Estimated by a model fitted to DFT

ML-estimated HSE06 predicts that Sc on the Si sublattice and Zn on the Si sublattice on neighbouring sites in β-Si3N4 (remark: shallow levels aren't counted) has a ε(-1/-2) above the valence band maximum of 1.37 eV.
ML-HSE06 gives an yttrium atom occupying a gallium site beside a tin atom occupying a gallium site in cubic GaAs a binding energy of the complex formed via Sn_Ga(+1) + Y_Ga(0) → Sn_Ga–Y_Ga(+1) of -0.01 eV.
surrogate HSE06 gives Fe at an Al site paired with a vacancy on the Al site in α-Al2O3 [R-3c] an energy lowering upon pairing, Fe_Al(0) + v_Al(-3) → Fe_Al–v_Al(-3) of 0.39 eV.
ML-estimated r2SCAN predicts that In atom at an interstitial site carrying total charge +1 in SnO2 (rutile) has a hopping barrier for long-range diffusion of 0.58 eV.
ML-estimated HSE06 predicts that interstitial N, q = -1 in HfO2 (polar orthorhombic) has a migration barrier of 1 eV.
estimated HSE06 gives Fe at an interstitial site immediately neighbouring one Bi atom in place of a host Si atom in silicon a binding energy (positive if they attract) (between neutral defects) of 0.09 eV.
ML-estimated HSE06 gives a single Mn atom replacing Ge next to substitutional Y on the Ge site in rutile GeO2 (remark: shallow levels aren't counted) a thermodynamic +2/+1 level above the valence band of 0.18 eV.
ML-predicted HSE06 predicts that a complex of a Fe_Zr substitution and silicon replacing a hafnium atom in Hf0.5Zr0.5O2 in hafnia's polar orthorhombic form, with Hf and Zr in alternate (001) planes (remark: shallow levels aren't counted) has a -2/-3 thermodynamic level (from VBM) of 5.2 eV.